# Output of a DFT surrogate for materials that may not exist (not first-principles results)

Within ML-r2SCAN, the (210) surface of Y3RhGe2 (Pnma) is found to have a surface energy of 1.19 J/m². Within ML-r2SCAN, the (210) surface of CsBaVO4 (Pnma) is found to have a surface energy of 0.44 J/m². a Li15O48Ta16(01-12) slab (R3, no. 146) was studied in ML-r2SCAN, where its surface energy equals 1.00 J/m². a Na9Nb3O16Rb3Sb(11-20) slab (R3m, no. 160) was studied in ML-r2SCAN, where its surface energy equals 0.65 J/m². a Cl4MnTe(011) slab (P21/c, no. 14) was studied in ML-r2SCAN+U+rVV10, where its surface energy equals 0.21 J/m². an As3Ni2Sc2Tb(100) slab (Pnma, no. 62) was studied in ML-r2SCAN, where its surface energy equals 1.39 J/m². an Al3Sc(10-10) slab (P63/mmc, no. 194) was studied in ML-r2SCAN, where its surface energy equals 1.29 J/m². Within ML-r2SCAN, the (001) surface of HfTa4SbRh2W3 (Amm2) is found to have a surface energy of 1.23 J/m². Within ML-r2SCAN, a Be2N3V(010) slab (Cmc21, no. 36) is found to have a surface energy of 1.54 J/m². The (110) surface of InTiMoO6 (P42nm) was studied in ML-r2SCAN, where its surface energy equals 0.75 J/m². Within ML-r2SCAN+rVV10, an AgBaH6Ir(110) slab (F-43m, no. 216) is found to have a surface energy of 0.53 J/m². Within ML-r2SCAN, a BiHf3NTe2(11-20) slab (R3m, no. 160) is found to have a surface energy of 0.76 J/m².